Surrogate-model predictions

Task: estimate the ML-estimated HSE06 result for interstitial Fe next to interstitial Li in diamond cubic Si [Fd-3m].
Answer: binding energy (positive if they attract) (Fermi level at the conduction band's bottom) 0.17 eV

Task: estimate the ML-HSE06 result for Ta on the Ga sublattice in the first coordination shell of the Sc_Ga substitutional defect in wurtzite GaN [P63mc] (remark: shallow levels aren't counted).
Answer: position of the +1/0 level above the VBM 2.97 eV

Q: What does ML-HSE06 give for C on O's site next to Sn on Zr's site in monoclinic ZrO2?
A: The binding energy in the neutral charge state is 0.95 eV.

Task: estimate the ML-HSE06 result for a vacancy of Zr next to interstitial K in zircon, ZrSiO4.
Answer: binding energy (attraction positive) for v_Zr(-4) + K_i(+1) → v_Zr–K_i(-3) 3.36 eV

Q: What does ML-estimated HSE06 give for a vacancy on the O sublattice immediately neighbouring one Sc atom in place of a host Al atom in rhombohedral LaAlO3 [R-3c] (remark: shallow levels aren't counted)?
A: The ε(+1/0) referenced to the valence band edge is 3.89 eV.

Task: estimate the estimated HSE06 result for a single Li interstitial paired with a single S vacancy at nearest-neighbour distance in bulk 2H-MoS2 (remark: shallow levels aren't counted).
Answer: 0/-1 level relative to the VBM 0.86 eV

Q: What does ML-r2SCAN give for migration of interstitial I in BN [P63/mmc] (hexagonal, charge +1)?
A: The long-range migration barrier is 0.19 eV.

Task: estimate the ML-estimated r2SCAN result for interstitial Cu atoms in charge state +2 in bixbyite Sc2O3.
Answer: hopping barrier for long-range diffusion 1.14 eV